Surrogate-model predictions (not first-principles results)

1. melt-quenched amorphous SiO2-HfO2 (molar ratio 52:48): ML-r2SCAN (remark: a learned potential made the glass) low-frequency dielectric constant 8.8
2. melt-quenched amorphous ZrO2–TiO2–Al2O3 (57.3 mol% ZrO2, 34.6 mol% TiO2, 8.1 mol% Al2O3): ML-r2SCAN (remark: a learned potential made the glass) low-frequency dielectric constant 22.7